Estimates, from a fitted model

# ML-estimated a-axis lattice constant [Å]; ML-estimated shear modulus [GPa]; ML-estimated incompressibility [GPa]; ML-estimated highest optical phonon frequency [cm^-1]
Sm2BaAl2O7 (I4/mmm) is 4.11 100 160 726
W6YbS8 (No. 148) is 9.5 44 100 431
Pb2Bi2Sr2O (No. 139) is 4.69 19 41 320
PtGe7Rh3 (No. 167) is 7.4 63 150 277
LaTiPb0.92Sn0.08 (No. 139) is 5.10 29 60 208
Zr2GdO (No. 194) is 3.88 54 110 357
Cr2Ti3N6 (No. 167) is 5.39 150 230 681
Ba4Ni(ReO6)2 (R-3m) is 6.17 53 110 851